Fe(110) on CaO(110) (rock salt structure) by ML-r2SCAN+rVV10 with HSE06 band edges => n-type barrier height 1.79 eV
NaPbB5O9 in P21/c, Be on B's site by ML-r2SCAN with HSE06 band edges (remark: further charges may be stable) => (0/-) thermodynamic transition level above the valence band edge 1.32 eV
AlGaSb (18.75% Al)/In0.625Al0.375As0.75Sb0.25 interface on GaAs(001) by ML-HSE06 + SOC (remark: this method failed a lab check) => hole barrier from Al0.1875Ga0.8125Sb into In0.625Al0.375As0.75Sb0.25 0.64 eV
a-SiO2/(Be,Lu)Ox/a-HfO2 (Be:Lu = 75:25 in the interlayer) by ML-r2SCAN meta-GGA (remark: a learned potential made the glass; this method failed a lab check; the HfO2 is largely crystalline) => ΔVt -0.034 V
orthorhombic ordered Mg0.5Zn0.5Se in Pmn21, (122) slab, from the bulk band edges by ML-HSE06 hybrid DFT => ionization potential (IP) 6.56 eV
a-HfO1.71N0.19/Si by ML-r2SCAN with hybrid band edges (remark: a learned potential made the glass; this method failed a lab check) => electron barrier from Si into Hf1O1.71N0.19 1.36 eV
monoclinic TiRe5 in C2/m, (131) slab by ML-r2SCAN meta-GGA => workfunction 4.91 eV
Zr2InN(0001) (P63/mmc)/BaSnO3(110) (Pm-3m) stack, fit 2 by ML-r2SCAN+rVV10 (remark: this method failed a lab check) => ideal work of separation (W_sep) 4.16 J m-2
orthorhombic TaOsB in Pmma by ML-PBEsol + SOC => resistivity ρ at 300 K 59 uOhm cm
BaWO4 in P21/c, F on O's site by ML-r2SCAN with HSE06 band edges (remark: further charges may be stable) => (+/0) thermodynamic transition level above the valence band edge 3.92 eV
Zr3Sn in P42/n, (001) surface by an ML model of the study of adsorption in HSE06 (starting from r2SCAN's structures) => ΔE_ads(CO) at the HSE06 level -3.36 eV
a-Ge13Si25Sb30S32 (at.%) by ML-r2SCAN meta-GGA (remark: a learned potential made the glass) => dielectric constant κ (static) 16.1